Machine-learning estimates for possibly hypothetical materials:

With ML-r²SCAN+rVV10, we obtain for an InN(11-20)/CuPN2(100) stack, coincidence cell 3 an interface dipole barrier of -0.60 eV.